Rough figures, taken from calculations and perturbed at random

1. ferroelectric orthorhombic hafnia, silicon–oxygen complex ($\mathrm{Si_{Hf}}$–$\mathrm{O_{i}}$): approximate HSE06 (+2/+1) thermodynamic transition level below the conduction band edge 5 eV